{"formula": "amorphous Mg23.7Al21O55.3", "xc": "ML-r2SCAN meta-GGA", "remark": "a learned potential made the glass", "formation energy E_f [eV atom⁻¹]": -2.96}